Learned estimates of DFT results for real and hypothetical materials

compound, space group, case, functional, remark, result
Li6PdPt2Cl18, R-3m, -, ML-r2SCAN + SOC, -, valence-band spin splitting 0.00 meV
Nb6C5/Si(111) metal-semiconductor junction, -, -, ML-r2SCAN with HSE06 band edges, this method failed a lab check, p-SBH 0.76 eV
RhNi2Mn, I-4m2, -, ML-r²SCAN, -, perceptual lightness L* 84.7
Al3PdSc3Si2, P-62m, -, ML-r²SCAN, -, longitudinal acoustic velocity 7.25 km/s
Pt8Ir4Co21Ca3, Amm2, -, ML-r²SCAN, -, minimum plasma energy ħω_p 2.56 eV
PrSeCl, P4/nmm, T = 300 K, ML-r²SCAN, -, lattice thermal conductivity κ_l in the c direction 3.03 W/(m·K)
AlMnF5, Immm, -, ML-r2SCAN+U, -, energy offset of the next same-spin conduction band 1.00 eV
CuV4ZrO9, P21, -, ML-r2SCAN+U, -, d ln μ/d ln V of the magnetic moment μ 0.23